Properties predicted by machine learning for possibly hypothetical materials

ML-r²SCAN gives Y4AlCo3Ni2Ge5 [P4/mmm] a solar absorptance of an opaque sample of 48 %. ML-r²SCAN gives Li4MgSnAu2 [R-3m] an interband contribution to ε2 at 3 eV of 9.